Predictions of a model fitted to DFT for real and hypothetical materials.

With ML-r²SCAN+rVV10 with HSE06 band edges, we obtain for lithium at the copper position (Li_Cu) in CuC2N3 [Cmcm, orthorhombic] (remark: further charges may be stable) an acceptor level (0/1-) above E_v of 3.4 eV.
With ML-HSE, we obtain for H vacancy in HfNH [Pnma] (remark: further charges may be stable) an acceptor level (0/1-) above E_v of 1.9 eV.
With ML-HSE, we obtain for O vacancy in CaTa2O6 [R3] (remark: further charges may be stable) an acceptor level (0/1-) above E_v of 4.7 eV.
With ML-r²SCAN with HSE06 band edges, we obtain for Mg on Ga's site in La3GaO6 [Cmc21] (remark: further charges may be stable) an acceptor level (0/1-) above E_v of 1.0 eV.